In place of calculations or measurements, all entries below give a machine-learned model's estimate of what the named method would yield. Some random noise has been added.

Density functional theory with ML-estimated r2SCAN puts the interfacial segregation energy (energy at the preferred interface site, taking the semiconductor interior as zero) for C on a host lattice site in the interfacial region of LaGa₂ (relaxed from COD 8101139)/germanium(001) (remark: an idealized interface) at -0.44 eV.
System: Mn on Si's site next to Pt on Ge's site in zinc-blende SiGe (F-43m, an ordered alloy); functional: ML-estimated HSE06; binding energy (positive if they attract) (between neutral defects): 1.0 eV.
The ML-estimated HSE06 prediction for the pairing energy for neutral pair from neutral constituents (positive if bound) of Cl_i-v_Ca in fluorite calcium fluoride is about 4.7 eV.
As for the Te_Si substitutional defect at an interface site in the Pd₂Ge (Fe2P type)/silicon(111) stack (remark: an idealized interface), the dopant segregation energy (best interface site relative to the semiconductor interior, negative if the interface is preferred) with ML-estimated r2SCAN comes out at about -1.5 eV.
Property: energy of segregation (dopant at the optimal interface site minus dopant in the semiconductor); system: the iridium/SiGe(110) heterointerface hosting a single Zr interstitial (remark: an idealized interface); ML-estimated r2SCAN value: -3.1 eV.
The entry for a nearest-neighbor W_Si–Sc_i pair in diamond cubic Si records the ML-estimated HSE06 pairing energy (neutral pair from neutral constituents, positive means attraction) as 1.66 eV.
Q: What is the ML-estimated r2SCAN segregation energy (dopant energy at the best interface site minus that inside the semiconductor) for RhGa on silicon(001) with a single Mo interstitial at the interface (remark: an idealized interface)? A: about -2.0 eV.
Entry for the complex formed by Se substituting for O and Ti substituting for Hf in ordered Hf0.5Zr0.5O2 (Pc, No. 7, an ordered alloy): ML-estimated HSE06 pairing energy (neutral defects, isolated defects minus complex) = about 1.2 eV.
